Surrogate-model predictions

formula & space group & system & functional & result \\
\hline
monoclinic hafnium oxide & - & complex formed by a Sr substitutional on Hf and the Ni interstitial (Sr$_{\mathrm{Hf}}$–Ni$_{\mathrm{i}}$) & surrogate HSE & binding energy (positive if they attract) (Sr_Hf(-2) + Ni_i(0) → Sr_Hf–Ni_i(-2)) 0.45 eV \\
germanium (Ge) & - & complex formed by substitutional Lu and substitutional Te (Lu$_{\mathrm{Ge}}$–Te$_{\mathrm{Ge}}$) & ML-HSE & binding energy (positive if they attract) (between neutral defects) 1.78 eV \\
wurtzite ZnO & P63mc & Mg on Zn's site next to Sc on Zn's site & estimated HSE & binding energy (positive if they attract) (Mg_Zn(0) + Sc_Zn(+1) → Mg_Zn–Sc_Zn(+1)) 0.02 eV \\
cubic scandium oxide & - & complex formed by an Al substitutional on Sc and a Cu substitutional on Sc (Al$_{\mathrm{Sc}}$–Cu$_{\mathrm{Sc}}$) & ML-estimated HSE & binding energy (positive if they attract) (Al_Sc(0) + Cu_Sc(-1) → Al_Sc–Cu_Sc(-1)) 0.32 eV \\
3C-silicon carbide & F$\bar{4}$3m, No. 216 & complex formed by a B substitutional on C and the Be interstitial (B$_{\mathrm{C}}$–Be$_{\mathrm{i}}$) & estimated HSE & binding energy (positive if they attract) (between neutral defects) 3.31 eV \\
α-quartz SiO2 & P3221 & I on O's site next to Sn on Si's site & ML-estimated HSE & binding energy (positive if they attract) (I_O(+2) + Sn_Si(0) + h⁺ → I_O–Sn_Si(+3)) 1.29 eV \\
gallium arsenide (GaAs) & - & complex formed by a Cu substitutional on Ga and a Mo substitutional on Ga (Cu$_{\mathrm{Ga}}$–Mo$_{\mathrm{Ga}}$) & ML-predicted HSE & binding energy (positive if they attract) (Cu_Ga(-1) + Mo_Ga(+2) → Cu_Ga–Mo_Ga(+1)) 0.76 eV \\
monoclinic ZrO2 & P21/c & Si on Zr's site next to Zn on Zr's site & ML-estimated HSE & binding energy (positive if they attract) (Si_Zr(0) + Zn_Zr(0) → Si_Zr–Zn_Zr(0)) 1.01 eV \\
β-gallium oxide & - & complex formed by a C substitutional on Ga and a vacancy on the Ga sublattice (C$_{\mathrm{Ga}}$–V$_{\mathrm{Ga}}$) & estimated HSE & binding energy (positive if they attract) (C_Ga(+1) + v_Ga(-2) → C_Ga–v_Ga(-1)) 1.77 eV \\
2H-WS2 & P63/mmc & Ca on W's site next to Mo on W's site & surrogate HSE & binding energy (positive if they attract) (Fermi level at the conduction band's bottom) -0.13 eV \\
α-alumina & R$\bar{3}$c, No. 167 & complex formed by an O-on-Al antisite defect and the Cl interstitial (O$_{\mathrm{Al}}$–Cl$_{\mathrm{i}}$) & ML-HSE & binding energy (positive if they attract) (O_Al(+2) + Cl_i(+1) → O_Al–Cl_i(+3)) 0.86 eV \\
2H-MoS2 & P63/mmc & Cl on S's site next to O on S's site & ML-estimated HSE & binding energy (positive if they attract) (Cl_S(0) + O_S(0) → Cl_S–O_S(0)) 0.17 eV \\
zinc-blende InP & F-43m & P on In's site next to interstitial vanadium (V, which isn't a vacancy) & ML-estimated HSE & binding energy (positive if they attract) (P_In(0) + vanadium_i(+1) → P_In–vanadium_i(+1)) 1.52 eV \\
alpha-quartz germanium dioxide & P3$_{1}$21, No. 152 & complex formed by a vacancy on the O sublattice and the Co interstitial (V$_{\mathrm{O}}$–Co$_{\mathrm{i}}$) & ML-estimated HSE & binding energy (positive if they attract) (v_O(+2) + Co_i(+1) → v_O–Co_i(+3)) -0.88 eV \\
wurtzite GaN & P63mc & Be on Ga's site next to interstitial Cr & surrogate HSE & binding energy (positive if they attract) (between neutral defects) 3.8 eV \\
bixbyite indium oxide & - & complex formed by a N substitutional on O and the K interstitial (N$_{\mathrm{O}}$–K$_{\mathrm{i}}$) & ML-HSE & binding energy (positive if they attract) (N_O(+1) + K_i(+1) → N_O–K_i(+2)) -0.11 eV \\
HfSiO4 & I41/amd & Mg on Hf's site next to Mg on Hf's site & surrogate HSE & binding energy (positive if they attract) (Mg_Hf(-2) + Mg_Hf(-2) → Mg_Hf–Mg_Hf(-4)) -1.26 eV \\
CuAu-I ordered InGaAs2 & P-4m2 & Mg on Ga's site next to a vacancy of In, an ordered alloy & estimated HSE & binding energy (positive if they attract) (Mg_Ga(-1) + v_In(-1) → Mg_Ga–v_In(-2)) 0.02 eV \\
cubic yttrium oxide & Ia$\bar{3}$, No. 206 & complex formed by a F substitutional on O and a W substitutional on Y (F$_{\mathrm{O}}$–W$_{\mathrm{Y}}$) & ML-estimated HSE & binding energy (positive if they attract) (F_O(+1) + W_Y(0) → F_O–W_Y(+1)) 0.3 eV \\
InGaZnO4 & P2/m & B on Ga's site next to Hf on In's site, an ordered alloy & ML-estimated HSE & binding energy (positive if they attract) (B_Ga(0) + Hf_In(+1) → B_Ga–Hf_In(+1)) 0.11 eV \\
hexagonal lanthanum oxide & P$\bar{3}$m1, No. 164 & complex formed by a F substitutional on O and an In substitutional on La (F$_{\mathrm{O}}$–In$_{\mathrm{La}}$) & ML-estimated HSE & binding energy (positive if they attract) (F_O(+1) + In_La(-2) → F_O–In_La(-1)) 0.59 eV \\
beta-silicon nitride & - & complex formed by a Ca substitutional on Si and the H interstitial (Ca$_{\mathrm{Si}}$–H$_{\mathrm{i}}$) & surrogate HSE & binding energy (positive if they attract) (Ca_Si(0) + H_i(+1) → Ca_Si–H_i(+1)) 1.26 eV \\
diamond cubic Si & Fd-3m & S on Si's site next to interstitial Na & surrogate HSE & binding energy (positive if they attract) (Fermi level at mid-gap) 0.35 eV \\
aluminum nitride (AlN) & - & complex formed by a Fe substitutional on Al and a Ga substitutional on Al (Fe$_{\mathrm{Al}}$–Ga$_{\mathrm{Al}}$) & ML-HSE & binding energy (positive if they attract) (Fermi level at the conduction band's bottom) -0.01 eV \\